ML estimates for real and hypothetical materials (not calculations).

crystal & space group & theory & result \\
\hline
CuO$_3$Ru & Im$\bar{3}$ & ML-r2SCAN+U & reflectivity (633 nm) 25.6 % \\
Al$_2$Co$_4$SrTi & R$\bar{3}$m & ML-r2SCAN & maximum local moment m$_{max}$ 1.23 μ_B \\
PdTi$_2$Zr$_5$ & Pbam & ML-r2SCAN & Fermi-level DOS including spin-orbit effects 1.08 per eV per atom \\
Ge$_3$Mg$_3$Ni$_2$ & Cmcm & ML-r2SCAN & cohesive energy per atom 3.56 eV/atom \\
Co$_3$Ti$_2$Zr$_3$ & C2 & ML-r2SCAN & density of states at the Fermi level 0.94 per eV per atom \\
HfMnMoO$_7$ & P$\bar{3}$ & ML-r2SCAN+U+rVV10 & estimated band gap including spin-orbit coupling 2.58 eV \\
Ag$_2$BaGeS$_4$(100) (I$\bar{4}$2m) on a SrN$_6$(113) (Fddd) substrate & - & ML-r2SCAN+rVV10 with HSE06 band edges & ΔE$_c$ (film relative to the substrate) -1.39 eV \\
CTaV$_4$Zn$_2$ & P$\bar{3}$m1 & ML-r2SCAN & density of electronic states at ε$_F$ 0.611 per eV per atom \\